Machine-learning estimates, not calculations

Compound  Symmetry  Case  Theory  Remark  Result
monoclinic HfO2  -  Cu interstitial complexed with Hf-site Nb  ML-DFT-HSE06  shallow levels aren't counted  charge-state transition level (0/-2) under the CBM 0.56 eV
wurtzite GaN  P63mc, No. 186  Ga-site Na complexed with Ga-site Hf  ML-DFT-HSE06  -  E_bind for (Hf_Ga–Na_Ga)[0] from Hf_Ga[+1] + Na_Ga[-1] (> 0 is attractive) 0.72 eV